Estimates from a network trained on simulations for possibly hypothetical materials:

ML-r2SCAN with hybrid band edges run on amorphous Dy0.8Er0.2O1.5 on top of SiGe3 (remark: a learned potential made the glass; this method failed a lab check; 4f levels left out) finished: conduction-band edge of Dy0.8Er0.2O1.5 above that of SiGe3 = 2.16 eV